ML estimates for known or invented materials (not calculations).

We ran ML-r2SCAN+rVV10 on Cs2Bi2CrS6 (space group P1, #1) and found that its distance to the next conduction band of its spin is 0.35 eV.
When CsMoF6 (space group Immm, #71) is calculated with ML-r2SCAN+U, the distance to the next conduction band of its spin is 0.02 eV.
We ran ML-r2SCAN meta-GGA on Na4Ce3YSe8 (space group R-3m, #166) and found that its distance to the next conduction band of its spin is 0.01 eV.
When CaYCuS3 (space group Cmcm, #63) is calculated with ML-r2SCAN meta-GGA, the distance to the next conduction band of its spin is 0.28 eV.
We ran ML-r2SCAN+U on LiAlV2O4 (space group P2/m, #10) and found that its distance to the next conduction band of its spin is 0.52 eV.
We ran ML-r2SCAN+U+rVV10 on Rb12Co3HgI15Br5 (space group C2/c, #15) and found that its distance to the next conduction band of its spin is 0.01 eV.
We ran ML-r2SCAN+rVV10 on C12H8Se2N4Ni (space group Fdd2, #43) and found that its distance to the next conduction band of its spin is 0.01 eV.
When SrEuPO7 (space group P2221, #17) is calculated with ML-r2SCAN meta-GGA, the distance to the next conduction band of its spin is 0.00 eV.
We ran ML-r2SCAN+U on NaFeOF2 (space group Pnma, #62) and found that its distance to the next conduction band of its spin is 0.00 eV.
When Ba2CoCN2 (space group I41md) is calculated with ML-r2SCAN+U, the distance to the next conduction band of its spin is 0.16 eV.
We ran ML-r2SCAN+U on La2VO5 (space group Pna21, #33) and found that its distance to the next conduction band of its spin is 0.00 eV.
We ran ML-r2SCAN+U+rVV10 on Fr2MoSCl5 (space group I4mm, #107) and found that its distance to the next conduction band of its spin is 0.06 eV.
We ran ML-r2SCAN+rVV10 on Tl4CeSe4 (space group C2/m) and found that its distance to the next conduction band of its spin is 0.00 eV.
We ran ML-r2SCAN+U on RbBe15Cr5O26 (space group R3m, #160) and found that its distance to the next conduction band of its spin is 0.01 eV.
When Y2Co2O5 (space group Pnma, #62) is calculated with ML-r2SCAN meta-GGA, the distance to the next conduction band of its spin is 0.06 eV.
When Cu5O2(VO4)2 (space group P-1, #2) is calculated with ML-r2SCAN meta-GGA, the distance to the next conduction band of its spin is 0.03 eV.
We ran ML-r2SCAN+U+rVV10 on MnSe2F12 (space group P-1, #2) and found that its distance to the next conduction band of its spin is 0.06 eV.
When Bi8VSb7O32 (space group P-1, #2) is calculated with ML-r2SCAN meta-GGA, the distance to the next conduction band of its spin is 0.03 eV.
We ran ML-r2SCAN meta-GGA on BaCu2O3 (space group Cmmm, #65) and found that its distance to the next conduction band of its spin is 0.06 eV.
When Rb2MoBr4I2 (space group C2, #5) is calculated with ML-r2SCAN+rVV10, the distance to the next conduction band of its spin is 1.46 eV.
We ran ML-r2SCAN+U on FeSeF7 (space group P-3m1) and found that its distance to the next conduction band of its spin is 0.03 eV.
When SrMg2CuF8 (space group P-1, #2) is calculated with ML-r2SCAN meta-GGA, the distance to the next conduction band of its spin is 3.36 eV.
We ran ML-r2SCAN+rVV10 on Rb2CrRhS4 (space group C2/c, #15) and found that its distance to the next conduction band of its spin is 0.01 eV.
When SrMg6VO8 (space group P4/mmm, #123) is calculated with ML-r2SCAN+U, the distance to the next conduction band of its spin is 1.27 eV.